Estimated by a model fitted to DFT

FeAs$_{2}$(010)/SrS(100) interface; estimated r²SCAN+rVV10; work of separation 0.37 J/m²
Fe(110)/SrHfO$_{3}$(001) interface; estimated r²SCAN+rVV10 (remark: this method failed a lab check: work of separation); work of separation 1.65 J/m²
Cu(110)/SrSn(010) interface; estimated r²SCAN+rVV10; work of separation 1.55 J/m²
Fm-3m InTe(100) on Pnma SrRuO3(010); estimated r²SCAN+rVV10; work of separation 1.26 J/m²
PtCoO$_{2}$(0001)/ThS$_{2}$(001) interface; estimated r²SCAN+rVV10 (remark: this method failed a lab check: work of separation); work of separation 3.26 J/m²
Sc$_{5}$Ge$_{3}$(0001)/AgBr(111) interface; estimated r²SCAN+rVV10 (remark: this method failed a lab check: work of separation); work of separation 2.05 J/m²
Zr(10-10)/CaWO$_{4}$(101) interface; estimated r²SCAN+rVV10 (remark: this method failed a lab check: work of separation); work of separation 1.5 J/m²
LaS(100)/BeTe(100) interface; estimated r²SCAN+rVV10 (remark: this method failed a lab check: work of separation); work of separation 1.27 J/m²